Crystal; Functional; Remark; Result
P4mm BaTiO3(100)/P4mm BaTiO3(110) junction; ML-r2SCAN+rVV10 with HSE06 band edges; -; barrier height for holes going from the film to the substrate 0.29 eV
C2/c LuNbO4(110)/Fd-3m Si(110) junction, fit 3; ML-r2SCAN+rVV10 with HSE06 band edges; -; barrier height for holes going from LuNbO4 to Si -3.35 eV
Ima2 Ba2In2O5(100)/Fd-3m Ge(100) junction; ML-r2SCAN+rVV10 with HSE06 band edges; -; barrier height for holes going from Ba2In2O5 to Ge -1.36 eV
F-43m AlP(110)/Fd-3m Mg2GeO4(110) junction; ML-r2SCAN+rVV10 with HSE06 band edges; -; barrier height for holes going from AlP to Mg2GeO4 2.57 eV
P-4m2 Si3Ge(112) [diamond structure (110)] on I-42m Cu2CdSnTe4(001); ML-r2SCAN+rVV10 with HSE06 band edges; -; barrier height for holes going from Si3Ge to Cu2CdSnTe4 -0.04 eV
R-3m CuGaO2(01-12)/F-43m HoAuSn(110) junction, fit 2; ML-r2SCAN+rVV10 with HSE06 band edges; 4f levels left out; barrier height for holes going from CuGaO2 to HoAuSn -1.90 eV
C2/c Lu2SiO5(20-1)/Cmcm Gd3NbO7(111) junction; ML-r2SCAN+rVV10 with HSE06 band edges; 4f levels left out; barrier height for holes going from Lu2SiO5 to Gd3NbO7 -0.52 eV
I4/mmm Ca4As2O(001)/I4/mmm Ba4As2O(001) junction; ML-r2SCAN+rVV10 with HSE06 band edges; -; barrier height for holes going from Ca4As2O to Ba4As2O 0.01 eV
Pbca PdSe2(001)/P6_3/m Si3N4(10-10) junction; ML-r2SCAN+rVV10 with HSE06 band edges; -; barrier height for holes going from PdSe2 to Si3N4 1.32 eV
R-3 In6WO12(0001)/P-3m1 SrMg2Sb2(0001) junction; ML-r2SCAN+rVV10 with HSE06 band edges; -; barrier height for holes going from In6WO12 to SrMg2Sb2 -3.52 eV
Cmcm CaPtO3(110)/P6_3mc GaN(10-10) junction; ML-r2SCAN+rVV10 with HSE06 band edges; -; barrier height for holes going from CaPtO3 to GaN 0.24 eV
P6_3/mmc Na3Sb(0001)/P6_3mc CdBr2(0001) [4H polytype] junction; ML-r2SCAN+rVV10 with HSE06 band edges; -; barrier height for holes going from Na3Sb to CdBr2 3.99 eV
I-42d CuAlTe2(110)/I4_1/amd NbBO4(110) junction; ML-r2SCAN+rVV10 with HSE06 band edges; -; barrier height for holes going from CuAlTe2 to NbBO4 3.51 eV
Fd-3m Si(100)/P2_1/m TiS3(10-1) junction; ML-r2SCAN+rVV10 with HSE06 band edges; -; barrier height for holes going from Si to TiS3 -0.06 eV
Fm-3m PbF2(111)/I4/mmm Ca4Sb2O(001) junction; ML-r2SCAN+rVV10 with HSE06 band edges; -; barrier height for holes going from PbF2 to Ca4Sb2O -3.91 eV
Pnma BaI2(001)/P6_3/mmc MoTe2(0001) junction; ML-r2SCAN+rVV10 with HSE06 band edges; -; barrier height for holes going from BaI2 to MoTe2 -0.61 eV
Pnnm RuP2(101)/P4mm BaTiO3(100) junction; ML-r2SCAN+rVV10 with HSE06 band edges; -; barrier height for holes going from RuP2 to BaTiO3 2.45 eV
Immm RbO(011)/Fd-3m Ge(110) junction, fit 3; ML-r2SCAN+rVV10 with HSE06 band edges; -; barrier height for holes going from RbO to Ge -0.88 eV
Fm-3m NaCl(100)/R-3 BaSnF6(11-20) junction; ML-r2SCAN+rVV10 with HSE06 band edges; -; barrier height for holes going from NaCl to BaSnF6 3.30 eV
P4/nmm Bi2OS2(001)/R-3c LaAlO3(01-12) junction, fit 3; ML-r2SCAN+rVV10 with HSE06 band edges; -; barrier height for holes going from Bi2OS2 to LaAlO3 1.17 eV
Fm-3m LiBr(100) on Ia-3 In2O3(100), fit 2; ML-r2SCAN+rVV10 with HSE06 band edges; -; barrier height for holes going from LiBr to In2O3 0.62 eV
P-3m1 SnS2(0001)/Fm-3m Mg2Si(111) junction; ML-r2SCAN+rVV10 with HSE06 band edges; -; barrier height for holes going from SnS2 to Mg2Si -1.80 eV
Pnma GeSe(001)/P-4m2 AlInP2(100) [zincblende (110)] junction; ML-r2SCAN+rVV10 with HSE06 band edges; -; barrier height for holes going from GeSe to AlInP2 0.54 eV
F-43m GaP(110)/P4_2/mnm SnO2(100) junction, fit 3; ML-r2SCAN+rVV10 with HSE06 band edges; -; barrier height for holes going from GaP to SnO2 2.66 eV